# A fitted model's guesses for real and hypothetical materials (not calculations)

formula & method & remark & density [g/cc] \\
\hline
non-crystalline S27Si59Te14 & ML-r²SCAN+rVV10 & a learned potential made the glass & 2.9 \\
non-crystalline Y0.72Si0.28O1.64 & ML-r²SCAN+rVV10 & a learned potential made the glass & 4.6 \\
non-crystalline B0.46Pb0.35P0.19O1.515 & ML-r²SCAN+rVV10 & a learned potential made the glass & 5.1 \\
amorphous Al47Si32Y16Ca5 oxide & ML-r²SCAN+rVV10 & a learned potential made the glass & 3.2 \\
non-crystalline As17Sb6Se27Te50 & ML-r²SCAN+rVV10 & a learned potential made the glass & 5.3 \\
amorphous Sr19Si21Se31S29 & ML-r²SCAN+rVV10 & a learned potential made the glass & 3.5 \\
amorphous W52B38N4Ta6 & ML-r2SCAN meta-GGA & a learned potential made the glass & 15.4 \\
non-crystalline Ca32Cu23P45 & ML-r2SCAN meta-GGA & a learned potential made the glass & 3.5 \\